# Values estimated by a neural network for possibly hypothetical materials (not first-principles results)

- Na3Y3ZrS8 (R-3m, no. 166), Bi incorporated on the S sublattice: ML-r²SCAN+rVV10, against HSE06's band edges deepest defect level measured from the nearest band edge 1.21 eV
- Mg3V2O8 (Cmce), Si on V's site: ML-r²SCAN, against HSE06's band edges deepest defect level measured from the nearest band edge 1.50 eV
- Mg2SiO4 (I4/mmm), interstitial Ni: ML-r²SCAN, against HSE06's band edges deepest defect level measured from the nearest band edge 2.60 eV
- Bi4O4Se3 (Amm2, no. 38), As incorporated on the Se sublattice: ML-r²SCAN, against HSE06's band edges deepest defect level measured from the nearest band edge 0.384 eV
- Na3Ca3AlP4 (P6_3mc, no. 186), Pt incorporated on the Al sublattice: ML-r²SCAN, against HSE06's band edges deepest defect level measured from the nearest band edge 0.89 eV
- Ca2BaO3 (P-3m1, no. 164), interstitial Cl atom: ML-r²SCAN, against HSE06's band edges deepest defect level measured from the nearest band edge 1.79 eV
- NiSi64 (R-3m), Mg on Si's site: ML-r²SCAN, against HSE06's band edges deepest defect level measured from the nearest band edge 0.244 eV
- calcia (CaO) (Fm-3m, no. 225), interstitial Au atom: ML-r²SCAN, against HSE06's band edges deepest defect level measured from the nearest band edge 1.26 eV
- ordered In0.875Al0.125Sb (F-43m, no. 216), interstitial Zn atom: ML-r²SCAN+rVV10, against HSE06's band edges deepest defect level measured from the nearest band edge 0.145 eV
- ordered In0.5Ga1.5O3 (P-1, no. 2), La incorporated on the In sublattice: ML-r²SCAN, against HSE06's band edges deepest defect level measured from the nearest band edge 0.66 eV
- Bi3SbTe6 (P2_1/m, no. 11), interstitial Cu atom: ML-r²SCAN+rVV10, against HSE06's band edges deepest defect level measured from the nearest band edge 0.151 eV
- scheelite erbium vanadate, interstitial Te atom: ML-r²SCAN, against HSE06's band edges (remark: 4f levels left out) deepest defect level measured from the nearest band edge 1.84 eV
- MgAl2C2 (P-3m1, no. 164), Zn incorporated on the C sublattice: ML-r²SCAN+rVV10, against HSE06's band edges deepest defect level measured from the nearest band edge 0.96 eV
- Bi2MgO5 (Pbca, no. 61), N incorporated on the O sublattice: ML-r²SCAN, against HSE06's band edges deepest defect level measured from the nearest band edge 0.74 eV
- ordered Sb2Se2.25S0.75 (P-1, no. 2), Rh incorporated on the Sb sublattice: ML-r²SCAN+rVV10, against HSE06's band edges deepest defect level measured from the nearest band edge 0.58 eV
- Li2Sn2Te3 (R-3m, no. 166), interstitial H atom: ML-r²SCAN, against HSE06's band edges deepest defect level measured from the nearest band edge 0.309 eV